Surrogate-model predictions for real and hypothetical materials (not first-principles results).

## CoGa in contact with β-Ga$_{2}$O$_{3}$(010)
ML-DFT (r2SCAN) results
specific interface energy γ$_{i}$: 1.38 J/m2

## W$_{2}$B in contact with AlGaN$_{2}$(10$\bar{1}$0)
ML-DFT (r2SCAN) results
specific interface energy γ$_{i}$: 2.64 J/m2